Machine-learning estimates, not calculations

We ran ML-estimated r2SCAN+rVV10 on a CaFe2O4-type SrY₂O₄(001)/NaCl-type LuN(100) stack and found that its work of separation per unit area is 2.05 J m-2. When a B1 CdO(100)/orthorhombic Rb₂S₅(001) stack is calculated with ML-estimated r2SCAN+rVV10, the work of separation per unit area is 0.44 J m-2. When a rhombohedral Zr₃O(0001)/orthorhombic SrSn(010) stack is calculated with ML-estimated r2SCAN+rVV10, the work of separation per unit area is 1.43 J m-2. When a tetragonal TiAl(001)/C49 ZrSi₂(010) stack is calculated with ML-estimated r2SCAN+rVV10, the work of separation per unit area is 5.12 J m-2. We ran ML-estimated r2SCAN+rVV10 on a monoclinic ZrTe₃(001)/face-centered cubic Ag(110) stack and found that its work of separation per unit area is 1.04 J m-2. We ran ML-estimated r2SCAN+rVV10 on Fd-3m Ti2C(111) on Pm-3m RuAl(100) and found that its work of separation per unit area is 6.12 J m-2. When a tetragonal Ba₂PbO₄(001)/tetragonal MgF₂(100) stack is calculated with ML-estimated r2SCAN+rVV10, the work of separation per unit area is 0.57 J m-2. We ran ML-estimated r2SCAN+rVV10 on a tetragonal YSi₂(001)/B2 TbZn(100) stack and found that its work of separation per unit area is 2.76 J m-2. When a cubic LaMg(100)/α-Ta(111) stack is calculated with ML-estimated r2SCAN+rVV10, the work of separation per unit area is 2.86 J m-2. When a L12 VRh₃(100)/TiAl3-type NbGa₃(101) stack is calculated with ML-estimated r2SCAN+rVV10, the work of separation per unit area is 4.23 J m-2. When a face-centered cubic Pd(111)/orthorhombic MgGeN₂(100) stack is calculated with ML-estimated r2SCAN+rVV10 (remark: this method failed a lab check: work of separation), the work of separation per unit area is 2.44 J m-2. When a B2 PrHg(110)/cubic ScPd₃(110) stack is calculated with ML-estimated r2SCAN+rVV10, the work of separation per unit area is 3.18 J m-2.